| formula | space group | functional | result |
|---|---|---|---|
| Yb3Be3Tc6C16N8 | #123 | ML-DFT-r2SCAN | resistivity times mean free path 77 ×10⁻¹⁶ Ω m² |
| B16H18ClCu3O | #2 | ML-r2SCAN+rVV10 shifted to the HSE06 gap | onset of direct absorption at 10 per μm 4.54 eV |
| CoIr4Ga5 | #123 | ML-DFT-r2SCAN | least unscreened plasma energy over polarisations 4.10 eV |
| AgPbOs2O7 | #1 | ML-DFT-r2SCAN | largest atomic moment 0.79 μB |